{"formula": "C7W2", "sg": "P-3m1", "xc": "ML-DFT-r2SCAN", "heat of formation [eV atom⁻¹]": 0.19}
{"formula": "Ag3Cl6Er", "sg": "C2", "xc": "ML-r²SCAN+rVV10", "heat of formation [eV atom⁻¹]": -1.45}
{"formula": "KNbO5Ti", "sg": "Pccn", "xc": "ML-r²SCAN+rVV10", "heat of formation [eV atom⁻¹]": -3.01}
{"formula": "BiC2Hf4", "sg": "R-3m", "xc": "ML-DFT-r2SCAN", "heat of formation [eV atom⁻¹]": -0.68}
{"formula": "B2HRb", "sg": "R3m", "xc": "ML-r²SCAN+rVV10", "heat of formation [eV atom⁻¹]": -0.09}
{"formula": "BaLaInO4 (barium lanthanum indate)", "sg": "P21/c", "xc": "ML-DFT-r2SCAN", "heat of formation [eV atom⁻¹]": -2.80}
{"formula": "C6H10N4Te", "sg": "P-1", "xc": "ML-r²SCAN+rVV10", "heat of formation [eV atom⁻¹]": -0.01}
{"formula": "Cs2Se4SnTh", "sg": "P2/m", "xc": "ML-r²SCAN+rVV10", "heat of formation [eV atom⁻¹]": -1.49}